Machine-learning estimates, not calculations

Calculations on a film of body-centered tetragonal In(101) on SiO2(101) [I-42d] with estimated r2SCAN+rVV10 (remark: this method failed a lab check: work of separation) yield a work of separation of 1.57 J m⁻².
Calculations on a film of cubic RbBr(100) on cubic SrTiO3(100) with estimated r2SCAN+rVV10 yield a work of separation of 0.43 J m⁻².
Calculations on a film of rhombohedral NiS(10-11) on tetragonal WSi2(001) with estimated r2SCAN+rVV10 yield a work of separation of 2.17 J m⁻².
Calculations on Cmcm NiB(111) on Fm-3m TiN(100) with estimated r2SCAN+rVV10 yield a work of separation of 1.88 J m⁻².
Calculations on a film of orthorhombic ZnGeN2(010) on chalcopyrite CaGeN2(110) with estimated r2SCAN+rVV10 yield a work of separation of 1.13 J m⁻².
With estimated r2SCAN+rVV10, we obtain for a film of trigonal Ta2C(01-11) on rhombohedral Ni3S2(10-11) a work of separation of 2.73 J m⁻².
Calculations on P63/mcm Hf5Si3(10-10) on I4/m Hf5Te4(110) with estimated r2SCAN+rVV10 yield a work of separation of 2.31 J m⁻².
Calculations on Pnma Co2Si(100) on P21/m MoTe2(001) with estimated r2SCAN+rVV10 yield a work of separation of 1.72 J m⁻².